ZnSe/Al0.625Ga0.375As0.9375P0.0625 grown on Cd0.375Mg0.625S(001) by ML-HSE06 + SOC (remark: this method failed a lab check) -> ΔEc (Al0.625Ga0.375As0.9375P0.0625 relative to ZnSe) 0.31 eV
CsH6MnRh [Ibam, orthorhombic] by ML-r2SCAN meta-GGA -> estimated VBM–CBM gap 1.65 eV
Mn [P4132, cubic], dilute Ga solute by ML-r2SCAN meta-GGA -> ΔH_sol (elemental solute reference) -0.62 eV
CaGa2O2Te2 [P-1, triclinic] by ML-r2SCAN+rVV10 -> incompressibility 38.2 GPa